# ML estimates

ML-HSE06 predicts that HfNb2O7 (C2/c) has an estimated electronic band gap of 4.45 eV. ML-HSE06 gives Ba3Be2V10O27 (P3c1) an estimated electronic band gap of 2.52 eV. ML-HSE06 gives MgScCrS4 (Pmma) an estimated electronic band gap of 2.31 eV. ML-HSE06 predicts that La5Pb3Se (P6_3/mcm) has an estimated electronic band gap of 0.00 eV. ML-HSE06 predicts that K5BaNaPH7 (I-4) has an estimated electronic band gap of 2.56 eV. ML-HSE06 gives Sr2UO4 (Pbam) an estimated electronic band gap of 2.23 eV. ML-HSE06 gives C3H7BaP3O3S3 (P21/c) an estimated electronic band gap of 4.55 eV. ML-DD-RSH-CAM with spin-orbit coupling gives CaBe2O3 (I-4m2) an estimated electronic band gap of 7.99 eV. ML-HSE06 predicts that SmFeHf2O7 (P21/c) (remark: 4f levels left out) has an estimated electronic band gap of 3.81 eV. ML-HSE06 predicts that BiRuO4 (C2/c) has an estimated electronic band gap of 1.48 eV. ML-HSE06 predicts that La2NbO4 (P4/mmm) has an estimated electronic band gap of 0.00 eV. ML-HSE06 gives ZnInAl3As4Te (Cm) an estimated electronic band gap of 1.94 eV. ML-HSE06 predicts that Pu2I2Cl3 (C2/m) has an estimated electronic band gap of 0.12 eV. ML-HSE06 predicts that C12H21NO3S (P2_1) has an estimated electronic band gap of 5.94 eV. ML-HSE06 gives Fr3Ru2OCl10 (I4/mmm) an estimated electronic band gap of 1.04 eV. ML-HSE06 gives Eu4Te18C3Cl55 (P-4m2) an estimated electronic band gap of 0.16 eV. ML-HSE06 predicts that BaHf(AsO4)2 (P-3) has an estimated electronic band gap of 6.12 eV. ML-HSE06 gives PbLa4Cr4TiO15 (C2/c) an estimated electronic band gap of 2.36 eV. ML-HSE06 predicts that Bi2Au5S6 (Pnma) has an estimated electronic band gap of 0.10 eV. ML-HSE06 gives NaSn4F10 (C2/c) an estimated electronic band gap of 3.33 eV. ML-HSE06 gives Mn2RuPt9 (P4/mmm) an estimated electronic band gap of 0.00 eV. ML-G0W0 with spin-orbit coupling gives HfAg2HgGeSe6 (P21) an estimated electronic band gap of 1.55 eV. ML-HSE06 gives La2LuI2ClO6 (P-31c) an estimated electronic band gap of 2.76 eV. ML-HSE06 predicts that CuCoInSe4 (P4_122) has an estimated electronic band gap of 0.00 eV.